Estimates, from a fitted model

For each compound: ML-estimated Young modulus [GPa]; ML-estimated formation enthalpy [eV/atom]; ML-estimated shear modulus [GPa]; ML-estimated thermal conductivity [W/(m K)]; ML-estimated melting point [K]
strontium phosphide (Sr5P3) (P6_3/mcm): 55 -1.13 22.1 1.6 1715
tantalum vanadium carbide (Ta0.7V0.3C): 505 -0.68 215 26 3385
titanium nickel boride (Ti4.8Ni3.2B2): 250 -0.57 96 17 1674
TiN0.9212O0.0588 (Fm-3m): 450 -1.82 186 45 3043
Be2Ge3H2O12Sr3: 120 -2.52 47.4 2.0 1493
TiNb4InN4: 300 -1.13 119 12 2171
lanthanum germanide (La11Ge8) (Pnma): 69 -0.89 26.8 1.0 1645
Ga2SiNiGe3: 120 -0.16 46.1 26 779
Rb-Al compound RbAl2: 41 -0.05 17.0 15 895
cobalt bromide (CoBr8): 13 -0.33 5.3 1.0 328
Sr3Co(CN)3: 68 -0.64 26.5 2.2 1404
Nb2Ti2C3N: 490 -1.08 202 36 3227
CoNa7TeO8: 100 -1.73 40.0 2.1 1272
Pb2ZnO2Br2: 33 -1.25 12.6 0.8 882
BaMg2Sb: 57 -0.65 24.0 2.0 1350
sodium magnesium copper selenide (NaMgCuSe3): 38 -0.86 14.7 1.6 966
aluminum selenide (Al4Se3): 69 -0.70 27.7 2.0 1204
As2Se2O9: 79 -1.15 31.3 4.2 835
Nb0.4Cr2.6: 280 0.04 106 38 1990
K1.7Tl0.3LiVSe4: 20 -1.07 7.9 0.67 894
NbTiNi: 170 -0.26 61 12 1552
Al-Ni compound AlNi19: 210 -0.08 81 80 1615
cadmium titanium nickel antimonide (CdTiNi2Sb2): 120 -0.46 46.3 3.0 1230
Ti0.5Nb0.5C: 502 -0.89 208 42 3371